crystal & symmetry & system & method & remark & result \\
\hline
junction between KTaO$_3$ and Sr$_{0.5}$Ba$_{0.5}$TiO$_3$, coherently strained to (001)-oriented GdScO$_3$ & - & - & an ML model of a dielectric-dependent hybrid + spin-orbit coupling & this method failed a lab check & E$_v$(KTaO$_3$) - E$_v$(Ba$_{0.5}$Sr$_{0.5}$TiO$_3$) -0.4 eV \\
Pd$_4$Pu$_3$YRb$_4$S$_{12}$ & P2$_1$/m, #11 & - & ML-r²SCAN+rVV10 & - & modulus of rigidity 21 GPa \\
NbAlO$_4$ & I4$_1$/a, #88 & - & ML-r2SCAN & - & total (electronic + ionic) dielectric constant 25 \\
junction between InAs and AlSb$_{0.3125}$As$_{0.6875}$, coherently strained to (001)-oriented In$_{0.75}$Al$_{0.25}$As & - & - & ML-HSE06 + spin-orbit coupling & this method failed a lab check & E$_c$(AlAs$_{0.6875}$Sb$_{0.3125}$) - E$_c$(InAs) 0.9 eV \\
a-Ge–Sb–Se–S (15 at.% Ge, 30 at.% Sb, 34 at.% Se and 21 at.% S) & - & - & ML-r²SCAN+D3 & a learned potential made the glass & energy of formation -0.2 eV/atom \\
W & - & isolated Hf impurity & ML-r2SCAN & - & enthalpy of solution from the pure element -0.2 eV \\
Pt$_{13}$Ir$_2$Pd(3 0 1) & I4/mmm, #139 & - & ML-RPBE & - & DFT-RPBE HCOO adsorption energy -0.6 eV \\
In0.4375Ga0.5625As/Sn on GaAs(001) & - & - & ML-HSE06 + spin-orbit coupling & this method failed a lab check & E$_c$(Sn) - E$_c$(In$_{0.4375}$Ga$_{0.5625}$As) 0.3 eV \\
Nd$_2$O$_2$S & P-3m1, #164 & 300 K & ML-r2SCAN & - & monoisotopic lattice thermal conductivity 15 W/(m K) \\
F-43m AlP(110) on P6222 CrSi2(10-10) & - & - & ML-r²SCAN+rVV10 & this method failed a lab check & work of separation 2.0 J m⁻² \\
ZnS$_2$O$_6$·6H$_2$O & P-1, #2 & - & ML-HSE06 & - & estimated energy band gap 7.1 eV \\
monolayer MoSSe (Se side down)/Tl(10-10) & - & - & ML-r²SCAN+rVV10 with HSE06 band edges & this method failed a lab check & electron Schottky barrier 0.5 eV \\
CdSc$_2$S & Cmcm, #63 & - & ML-r²SCAN, from the Fermi surface & - & average unscreened plasma frequency 3.3 eV \\
Mg$_2$Si$_3$O$_8$(1 1 0) & C2/m, #12 & from the bulk band edges & ML-HSE06 & - & VBM depth below vacuum 8.7 eV \\
SnGa$_2$Te(1 1 0) & I-42d, #122 & - & ML-r²SCAN+rVV10 & - & VBM depth below vacuum 4.6 eV \\
ZnO(000-1) covered by LuSi & - & - & ML-r²SCAN with HSE06 band edges & this method failed a lab check & electron Schottky barrier -0.1 eV \\
AgBaO$_2$ & Pnma, #62 & - & ML-r2SCAN & - & hole effective mass m$_h$* 1.7 mₑ \\
Ru$_2$Y$_4$Rb$_2$CsF$_{10}$ & I-4m2, #119 & - & ML-r2SCAN & - & modulus of rigidity 28 GPa \\
SrMg$_3$Hg$_4$Se$_8$ & C2, #5 & - & ML-r²SCAN+rVV10 & - & bulk elastic modulus 44 GPa \\
BAsS & Pbam & - & ML-r2SCAN & - & modulus of rigidity 22 GPa \\
Al$_2$MgSi$_2$O$_8$ & P-1, #2 & vacancy on the O sublattice (VO) & ML-DD-RSH-CAM & further charges may be stable & (0/1+) level relative to the valence band maximum 4.8 eV \\
scheelite-type CaZnF$_4$(112)/tetragonal AlInP$_2$(100) [zincblende (110)] & - & - & ML-r²SCAN+rVV10 & this method failed a lab check & work of separation 1.4 J m⁻² \\
In$_4$H$_{15}$C$_6$NO & C2/m, #12 & vacancy on the H sublattice (VH), at the chemical potential limit most favorable to the defect & ML-r²SCAN with HSE06 band edges & further charges may be stable & E$_{form}$ (E$_F$ at midgap) 1.1 eV \\
ScGdO$_3$ & P6$_3$/mmc, #194 & - & ML-G0W0 with spin-orbit coupling & - & estimated energy band gap 5.4 eV \\
a-Si-Hf-Ti-O-N (cation ratio Si:Hf:Ti = 77:17:6, N/(N+O) = 0.5) & - & - & ML-r2SCAN & a learned potential made the glass & ε(0) 9 \\
AuTi$_3$O$_2$ & R-3m, #166 & - & ML-r²SCAN+U & - & bulk elastic modulus 188 GPa \\
Rh$_2$Sc$_3$Y$_2$ & C2/m, #12 & - & ML-r2SCAN & - & direction-averaged coefficient of linear thermal expansion (CLTE) at 300 K 11 ×10⁻⁶ K⁻¹ \\
junction between GaAs and In$_{0.0625}$Al$_{0.875}$Ga$_{0.0625}$As, coherently strained to (001)-oriented InAs & - & - & ML-HSE06 + spin-orbit coupling & this method failed a lab check & E$_c$(In$_{0.0625}$Al$_{0.875}$Ga$_{0.0625}$As) - E$_c$(GaAs) 0.6 eV \\
La$_2$NiF$_8$ & P2$_1$/c, #14 & - & ML-r2SCAN & - & modulus of rigidity 31 GPa \\
Cr$_2$Ag$_2$SbS$_6$ & C2/m, #12 & - & ML-r²SCAN and HSE06 & - & total (electronic + ionic) dielectric constant 10 \\
tavorite LiCoSO$_4$F & - & - & ML-HSE06 & - & estimated energy band gap 5.0 eV \\
Ni$_{13}$Co$_6$Ta$_4$La$_3$ & Cmmm, #65 & - & ML-r2SCAN & - & modulus of rigidity 66 GPa \\